Predictions of a model fitted to DFT for real and hypothetical materials.

| formula | space group | method | zero-point energy [meV per atom] |
|---|---|---|---|
| Ag2PmAlO4 | #164 | ML-r2SCAN+U | 55.9 |